# Output of a DFT surrogate for possibly hypothetical materials

YCu$_{2}$InO$_{4}$ (space group #164) was studied in ML-r²SCAN, where its energy difference between the first and second conduction bands equals 2.36 eV.
Within ML-r2SCAN+rVV10, Na$_{2}$CdGeS$_{4}$ (space group #82) is found to have an energy difference between the first and second conduction bands of 1.19 eV.
RbLiTiS$_{3}$ (space group #63) was studied in ML-r²SCAN, where its energy difference between the first and second conduction bands equals 0.70 eV.
Within ML-r²SCAN, Sr8ZnN6 (space group P63/mcm) is found to have an energy difference between the first and second conduction bands of 0.86 eV.
Within ML-r2SCAN+rVV10, BiInSnGeTe$_{6}$ (space group #4) is found to have an energy difference between the first and second conduction bands of 0.12 eV.
Within ML-r2SCAN+rVV10, Li$_{2}$C$_{2}$O$_{2}$N$_{8}$·4H$_{2}$O (space group #2) is found to have an energy difference between the first and second conduction bands of 0.21 eV.
RbBa(BH$_{4}$)$_{3}$ (space group #15) was studied in ML-r²SCAN, where its energy difference between the first and second conduction bands equals 0.06 eV.
BaScNi$_{3}$AuSe$_{2}$S$_{7}$ (space group #4) was studied in ML-r²SCAN, where its energy difference between the first and second conduction bands equals 0.09 eV.
Within ML-r2SCAN+rVV10, C$_{15}$H$_{17}$Cl$_{2}$NO$_{2}$ (space group #2) is found to have an energy difference between the first and second conduction bands of 0.09 eV.
Within ML-r²SCAN, CsUTaO6 (space group P21/c) is found to have an energy difference between the first and second conduction bands of 0.00 eV.
C$_{7}$H$_{8}$Se$_{3}$ (space group #19) was studied in ML-r2SCAN+rVV10, where its energy difference between the first and second conduction bands equals 0.00 eV.
Within ML-r2SCAN+rVV10, C$_{10}$H$_{16}$BrNO$_{4}$ (space group #11) is found to have an energy difference between the first and second conduction bands of 0.01 eV.